Estimates from a network trained on simulations for real and hypothetical materials (not calculations).

* KTbS2 (R-3m, no. 166): ML-r²SCAN electronic permittivity 4.54
* Y4SnGe2 (I-42d): ML-r²SCAN plasma frequency 0.63 eV
* Li2SiTeS2 (Cmc21, no. 36), (100) face: ML-r²SCAN adsorption energy of O by r2SCAN 1.27 eV
* Er2TiS5 (C2/c, no. 15), at 300 K: ML-r2SCAN+rVV10 isotopically pure lattice thermal conductivity 1.88 W/(m K)
* Ca4Ga8Cu2AgGe7 (P-1, no. 2): ML-r²SCAN plasma frequency 3.47 eV
* IrTe2/Ge(100): ML-r²SCAN interface energy 0.61 J/m²
* MnGa4Co23Mo7 (Pmmn), (010) surface: ML-r²SCAN work function 4.56 eV
* Rb2NaTa3O9 (Pnnm, no. 58): ML-r²SCAN electronic permittivity by r2SCAN 4.46
* Y3Cu2Ga7 (Cmmm, no. 65), (100) face: ML-r²SCAN surface energy 1.28 J/m2
* hexagonal PtSn(10-10) on top of rhombohedral MgAl2Se4(0001): ML-r2SCAN+rVV10 with HSE06 band edges (remark: this method failed a lab check) electron barrier 0.63 eV
* Ba2AsBr (R-3m, no. 166): ML-r2SCAN+rVV10 mean lattice thermal conductivity with one isotope of each element at 300 K by the Boltzmann equation in r2SCAN 1.96 W/(m K)
* Ta2CoSb (P42/mmc, no. 131): ML-r2SCAN+rVV10 bulk modulus 197 GPa
* Al2HfO5 (Pnma, no. 62): ML-HSE06 electronic permittivity 3.50
* LiLa4PtO8 (Cmmm, no. 65), (131) face: ML-r²SCAN ionization potential 4.49 eV
* Rb2ThSe3 (C2/m, no. 12): ML-r²SCAN electron effective mass 1.12 m_e
* Sc8CrAs7S24 (P1): ML-r2SCAN+rVV10 formation energy -1.17 eV/atom
* amorphous Ta0.7La0.3O2.2 on Ge: ML-r2SCAN with hybrid band edges (remark: a learned potential made the glass; this method failed a lab check) electron barrier 2.14 eV
* β-(AlxIn1−x)2O3 (x = 0.75)/β-AlInxGa1−xO3 (x = 0.5) heterostructure (substrate: β-Al0.25In0.25Ga1.5O3(010)): an ML model of a dielectric-dependent hybrid + spin-orbit coupling (remark: this method failed a lab check) electron barrier from the first layer into the second -0.76 eV
* Pr3Tl (Pm-3m, no. 221), (211) face: ML-r²SCAN work function 2.98 eV
* InxAl1−xSb (x = 0.4375)/InAs1−xPx (x = 0.875) heterostructure (substrate: GaSb(001)): ML-HSE06 + spin-orbit coupling (remark: this method failed a lab check) electron barrier from the first layer into the second -0.96 eV
* RbLiPbO3 (P21/m, no. 11), (001) face: ML-r2SCAN+rVV10 ionization potential 4.13 eV
* La3GeTe2 (I4/mmm): ML-r²SCAN predicted band gap 0.00 eV
* amorphous Ge18As15Ga21Se27S19: ML-r2SCAN+D3 (remark: a learned potential made the glass) formation energy -0.33 eV/atom
* film of orthorhombic Gd3NbO7(100) on tetragonal CuGaS2(110): ML-r2SCAN+rVV10 with HSE06 band edges (remark: 4f levels left out) valence offset (film less substrate) -2.41 eV
* Fr2CaGeBr6 (Fm-3m): ML-r2SCAN+rVV10 formation energy -1.74 eV/atom
* PuFeGa2 (Cmcm, no. 63): ML-r2SCAN, quasi-harmonic to first order mean linear thermal expansion at 300 K by r2SCAN 15.3 10⁻⁶/K
* CsBa3HfTa2O9(BO3) (P4bm, no. 100): ML-r²SCAN (remark: without LO-TO splitting) highest zone-center phonon 1255 cm-1
* Ga(010) on Nb2O5(110) (B-type pentoxide structure): ML-r2SCAN+rVV10 with HSE06 band edges electron barrier 0.74 eV
* Cu2HgSiTe3Se (Cm, no. 8), La_Hg center: ML-HSE06 (remark: further charges may be stable) transition level above valence band (+1/0) 0.72 eV
* Al3As3SeO14 (P-421m), (100) surface: ML-r²SCAN ionization potential 8.28 eV
* trigonal GaAsO4(01-12) covered by tetragonal Sn(100): ML-r2SCAN+rVV10 (remark: this method failed a lab check) work of separation 0.79 J/m²
* In6Sb4Te3 (R3, no. 146): ML-r2SCAN+rVV10 formation energy -0.28 eV/atom